Crystal & Symmetry & Method & Atomisation energy per atom including spin-orbit effects [eV/atom] \\
\hline
Ni$_3$Rh$_3$Cs$_2$ & Pmmm & ML-r2SCAN & 3.64 \\
LaZrCu & P4/nmm & ML-r2SCAN & 4.50 \\
Y$_3$Ir$_4$Sn$_4$ & I-43m & ML-r2SCAN & 5.24 \\
V$_6$RhSn & Pm-3 & ML-r2SCAN & 4.72 \\
Sr$_3$Ca$_2$Al$_9$ & R-3m & ML-r2SCAN & 3.31 \\
Y$_3$Ti$_3$Sn$_2$Pt$_6$ & P4/mmm & ML-r2SCAN & 5.53 \\
LaClIn & Pnma & ML-r2SCAN & 4.03 \\
Hf$_2$N$_2$O & Immm & ML-r2SCAN & 7.35 \\
CaCrO$_2$Br & P2$_1$/m & ML-r2SCAN & 4.92 \\
Mg2IrPtCu2Rh2 & P-4m2 & ML-r2SCAN & 4.42 \\
MnIr$_2$Pt$_2$W & Imm2 & ML-r2SCAN & 5.98 \\
Y$_3$Ni$_4$Sn$_2$ & C2/m & ML-r2SCAN & 4.58 \\
TaWZn4 & F-43m & ML-r2SCAN & 3.54 \\
Sc$_6$CBi$_2$N & P-3m1 & ML-r²SCAN+rVV10 & 5.12 \\
TaSeS & R3m & ML-r²SCAN+rVV10 & 5.59 \\
Ti$_2$GeWN$_6$ & P6$_3$/mmc & ML-r2SCAN & 5.70 \\
ordered W$_{0.5}$Mo$_{0.5}$Ru$_2$ & C2/m & ML-r2SCAN & 6.27 \\
RuIrZn & I4mm & ML-r2SCAN & 4.72 \\
BaSr$_3$Ag$_{13}$Rh$_2$ & P2/m & ML-r2SCAN & 3.12 \\
YbOs2Si2 & I4/mmm & ML-r2SCAN & 6.00 \\
KNaSrTaO4F & P21/c & ML-r2SCAN & 5.60 \\
Sc$_3$V$_2$Si$_4$ & P4$_1$2$_1$2 & ML-r2SCAN & 5.20 \\
C$_8$H$_{15}$NO$_2$ & P-1 & ML-r²SCAN+rVV10 & 4.44 \\
Ca$_2$Ag$_2$Pd & Amm2 & ML-r2SCAN & 3.24 \\
LiIr5Te8 & F-43m & ML-r2SCAN & 3.84 \\
NaAgPb$_2$Br$_6$ & R3 & ML-r²SCAN+rVV10 & 2.58 \\
BiAg$_3$Se$_2$ & Immm & ML-r²SCAN+rVV10 & 2.81 \\
YHfB$_4$ & P6/mmm & ML-r2SCAN & 6.71 \\
Y$_2$AuAs & Cmcm & ML-r2SCAN & 4.97 \\
Co$_2$PS$_2$ & P6$_3$/mmc & ML-r²SCAN+rVV10 & 4.36 \\
FeCoRu$_2$ & I-4m2 & ML-r2SCAN & 5.19 \\
CaLa$_2$Au & Cmcm & ML-r2SCAN & 3.79 \\